Surrogate-model predictions

Within estimated r2SCAN+rVV10, SnSe(010) (Cmcm)/cubic Si(110) is found to have a work of interfacial separation of 1.1 J m⁻². Within estimated r2SCAN+rVV10, orthorhombic V2MoO8(010)/cubic AgBr(110) is found to have a work of interfacial separation of 0.9 J m⁻². cubic TmN(100)/SiC(110) (F-43m) was studied in estimated r2SCAN+rVV10, where its work of interfacial separation equals 1.7 J m⁻². cubic Mo3Ge(100)/cubic Ar(100) was studied in estimated r2SCAN+rVV10 (remark: this method failed a lab check: work of separation), where its work of interfacial separation equals 0.2 J m⁻². Within estimated r2SCAN+rVV10, trigonal La2O3(01-11)/rhombohedral NaLuS2(0001) is found to have a work of interfacial separation of 0.6 J m⁻². tetragonal Ti5Se4(110)/orthorhombic AlInN2(010) [wurtzite (10-10)] was studied in estimated r2SCAN+rVV10 (remark: this method failed a lab check: work of separation), where its work of interfacial separation equals 1.5 J m⁻². orthorhombic Cu2GeTe3(010)/cubic NbN(100) was studied in estimated r2SCAN+rVV10, where its work of interfacial separation equals 0.9 J m⁻². tetragonal WSi2(110)/tetragonal Cu2CdSnS4(001) was studied in estimated r2SCAN+rVV10 (remark: this method failed a lab check: work of separation), where its work of interfacial separation equals 1.5 J m⁻². Within estimated r2SCAN+rVV10, cubic Mo3Si(111)/orthorhombic Ti2Se(110) is found to have a work of interfacial separation of 4.2 J m⁻². Within estimated r2SCAN+rVV10, I41/amd Sn(110) on P63/mcm Y5Si3(10-10) is found to have a work of interfacial separation of 2.3 J m⁻². tetragonal Mo3B2(201)/rhombohedral Sr2NI(10-14) was studied in estimated r2SCAN+rVV10 (remark: this method failed a lab check: work of separation), where its work of interfacial separation equals 1.2 J m⁻². Fm-3m Cu(100) on I-42d MgGeP2(110) was studied in estimated r2SCAN+rVV10 (remark: this method failed a lab check: work of separation), where its work of interfacial separation equals 1.9 J m⁻². cubic MgAu(110)/cubic Li2AgSb(110) was studied in estimated r2SCAN+rVV10 (remark: this method failed a lab check: work of separation), where its work of interfacial separation equals 1.4 J m⁻². Within estimated r2SCAN+rVV10, SnSe(100) (Pnma)/trigonal La2O2Se(01-11) is found to have a work of interfacial separation of 0.5 J m⁻². Within estimated r2SCAN+rVV10, rhombohedral Y2C(0001)/monoclinic TaSb2(10-1) is found to have a work of interfacial separation of 2.3 J m⁻². cubic Pt(100)/W(110) (Im-3m) was studied in estimated r2SCAN+rVV10, where its work of interfacial separation equals 5.9 J m⁻². cubic Gd2Ti2O7(110)/orthorhombic P2O5(100) was studied in estimated r2SCAN+rVV10, where its work of interfacial separation equals 0.6 J m⁻². cubic ZnAl2S4(110)/orthorhombic Sr2SnS4(010) was studied in estimated r2SCAN+rVV10, where its work of interfacial separation equals 0.6 J m⁻². I-42m Cu2CdGeTe4(001) on Fm-3m SnTe(100) was studied in estimated r2SCAN+rVV10, where its work of interfacial separation equals 0.5 J m⁻². Within estimated r2SCAN+rVV10, hexagonal NiSb(10-11)/orthorhombic PdSe2(001) (remark: this method failed a lab check: work of separation) is found to have a work of interfacial separation of 1.2 J m⁻². Within estimated r2SCAN+rVV10, I4/mmm Gd2BiO2(101) on P63/mmc PdTe(0001) is found to have a work of interfacial separation of 1.5 J m⁻². Within estimated r2SCAN+rVV10, tetragonal Cr5B3(001)/cubic LaRu2(100) is found to have a work of interfacial separation of 4.7 J m⁻². P4/nmm InBi(001) on P4/nmm TaMoN(001) was studied in estimated r2SCAN+rVV10, where its work of interfacial separation equals 0.9 J m⁻². cubic PbSe(110)/cubic SrS(100) was studied in estimated r2SCAN+rVV10, where its work of interfacial separation equals 0.5 J m⁻². tetragonal IrO2(110)/cubic ScSb(100) was studied in estimated r2SCAN+rVV10, where its work of interfacial separation equals 3.2 J m⁻². Within estimated r2SCAN+rVV10, R-3m Bi2Te3(0001) on P4/nmm WO3(001) is found to have a work of interfacial separation of 0.2 J m⁻². cubic BeTe(110)/hexagonal YSF(10-10) was studied in estimated r2SCAN+rVV10, where its work of interfacial separation equals 0.7 J m⁻². Within estimated r2SCAN+rVV10, cubic Mo(110)/tetragonal SnO2(101) (remark: this method failed a lab check: work of separation) is found to have a work of interfacial separation of 3.7 J m⁻². cubic Ag(111)/cubic HfO2(110) was studied in estimated r2SCAN+rVV10 (remark: this method failed a lab check: work of separation), where its work of interfacial separation equals 0.9 J m⁻². trigonal Ni2In3(10-10)/cubic LuIr2(111) was studied in estimated r2SCAN+rVV10, where its work of interfacial separation equals 3.5 J m⁻². rhombohedral KNdS2(10-14)/cubic MgSe2(110) was studied in estimated r2SCAN+rVV10, where its work of interfacial separation equals 0.6 J m⁻². orthorhombic Cu2SnTe3(010)/cubic YSe(100) was studied in estimated r2SCAN+rVV10, where its work of interfacial separation equals 1.1 J m⁻².